Q: What does ML-r2SCAN+rVV10 give for the (20-21) facet of hexagonal ZrP (P-6m2)?
A: The work function Φ is 3.80 eV.